At the ML-r2SCAN+U level, the ZnCa₂N₂ (121) surface (Pbcn, #60) shows a VBM depth below vacuum of 3.32 eV.